Estimates for ideal, clean interfaces

* Y2SiO5(001)–Sc(0001) interface: surrogate r²SCAN+rVV10 (remark: this method failed a lab check: a work of adhesion's change between two substrates) work of separation (WoS) 1.64 J/m^2